Calculated results with some random noise added

Q: What does approximate HSE06 give for Nb substituting for Mo paired with an empty S lattice site at nearest-neighbour distance in bulk 2H-MoS2?
A: The energy of the -1/-2 transition above the valence band top is 1.31 eV.

Q: What does approximate HSE06 give for the Y_Hf-V_O complex in HfZrO4 in Pc (an ordered alloy)?
A: The position of the -1/-3 level above the VBM is 5.04 eV.